Surrogate-model predictions

- ScAl$_3$ (111) grown on RuAl (111): surrogate r²SCAN+rVV10 work of interfacial separation 4.62 J/m²
- P63mc GaN(10-10) on P2/c YTaO4(010): surrogate r²SCAN+rVV10 work of interfacial separation 1.53 J/m²
- CsCl (110) grown on trigonal La$_2$O$_3$ (01$\bar{1}$1): surrogate r²SCAN+rVV10 work of interfacial separation 0.38 J/m²
- InGaSb$_2$ (100) [zincblende (110)] grown on LaP (100): surrogate r²SCAN+rVV10 work of interfacial separation 0.86 J/m²
- Tc (0001) grown on LiBr (110): surrogate r²SCAN+rVV10 (remark: this method failed a lab check: work of separation) work of interfacial separation 0.74 J/m²
- Fm-3m ThSe(100) on I4/mmm OsAl2(001): surrogate r²SCAN+rVV10 (remark: this method failed a lab check: work of separation) work of interfacial separation 1.59 J/m²
- Fm-3m Ag(111) on P4/mmm K2PdCl4(001): surrogate r²SCAN+rVV10 (remark: this method failed a lab check: work of separation) work of interfacial separation 0.29 J/m²
- WN (10$\bar{1}$0) grown on Pb$_2$ZrTiO$_6$ (110) [perovskite (100)]: surrogate r²SCAN+rVV10 (remark: this method failed a lab check: work of separation) work of interfacial separation 1.63 J/m²
- I41/amd Sn(101) on Pnnm PtO2(010): surrogate r²SCAN+rVV10 (remark: this method failed a lab check: work of separation) work of interfacial separation 2.89 J/m²
- Ti$_2$GaC (0001) grown on YScO$_3$ (110): surrogate r²SCAN+rVV10 (remark: this method failed a lab check: work of separation) work of interfacial separation 2.26 J/m²
- V$_3$Sb (100) grown on LaH$_2$ (111): surrogate r²SCAN+rVV10 work of interfacial separation 2.01 J/m²
- Te (10$\bar{1}$0) grown on B$_6$P (10$\bar{1}$1): surrogate r²SCAN+rVV10 work of interfacial separation 1.57 J/m²
- Fe$_2$B (001) grown on monoclinic BiVO$_4$ (010): surrogate r²SCAN+rVV10 (remark: this method failed a lab check: work of separation) work of interfacial separation 1.91 J/m²
- CoGe (110) grown on Re (10$\bar{1}$1): surrogate r²SCAN+rVV10 work of interfacial separation 4.48 J/m²
- Ti$_2$AlC (0001) grown on Cs (110): surrogate r²SCAN+rVV10 work of interfacial separation 0.71 J/m²
- Sb$_2$Te (0001) grown on Pt$_3$Ge (101): surrogate r²SCAN+rVV10 work of interfacial separation 1.44 J/m²
- NaNO$_3$ (10$\bar{1}$1) grown on CdP$_2$ (110): surrogate r²SCAN+rVV10 work of interfacial separation 0.48 J/m²
- F-43m AlP(111)A on R-3m RbDyS2(0001): surrogate r²SCAN+rVV10 work of interfacial separation 0.29 J/m²
- HfN (100) grown on B (01$\bar{1}$2): surrogate r²SCAN+rVV10 (remark: this method failed a lab check: work of separation) work of interfacial separation 3.02 J/m²
- HfB$_{12}$ (111) grown on YAg (111): surrogate r²SCAN+rVV10 work of interfacial separation 3.75 J/m²
- MoSi$_2$ (001) grown on Cs$_2$TeCl$_6$ (100): surrogate r²SCAN+rVV10 (remark: this method failed a lab check: work of separation) work of interfacial separation 0.37 J/m²
- GdNbO$_4$ (110) grown on Ba$_3$Nb$_2$O$_8$ (0001): surrogate r²SCAN+rVV10 work of interfacial separation 1 J/m²
- KZnF$_3$ (100) grown on PbTe (100): surrogate r²SCAN+rVV10 work of interfacial separation 0.52 J/m²
- NbAs$_2$ (20$\bar{1}$) grown on SrF$_2$ (110): surrogate r²SCAN+rVV10 (remark: this method failed a lab check: work of separation) work of interfacial separation 0.33 J/m²
- P21 HfZrO4(001) [ferroelectric hafnia (100)] on Pna21 ZnSiN2(010): surrogate r²SCAN+rVV10 work of interfacial separation 3.13 J/m²
- YGe (111) grown on Ni$_2$Si (100): surrogate r²SCAN+rVV10 work of interfacial separation 2.92 J/m²
- LaRh (111) grown on TiAl (110): surrogate r²SCAN+rVV10 work of interfacial separation 2.8 J/m²
- NbIr$_3$ (100) grown on Ta$_3$AlC$_2$ (0001): surrogate r²SCAN+rVV10 work of interfacial separation 6.81 J/m²
- YB$_{12}$ (111) grown on Ti$_6$O (0001): surrogate r²SCAN+rVV10 work of interfacial separation 8.65 J/m²
- ZnO (0001)A grown on V$_2$O$_5$ (001): surrogate r²SCAN+rVV10 work of interfacial separation 0.55 J/m²
- film of Zn (0001) on Bi$_2$O$_3$ (010): surrogate r²SCAN+rVV10 (remark: this method failed a lab check: a work of adhesion's change between two substrates) work of separation (WoS) 0.53 J/m²
- BaNbO$_3$ (100) grown on β-Co (110): surrogate r²SCAN+rVV10 work of interfacial separation 2.68 J/m²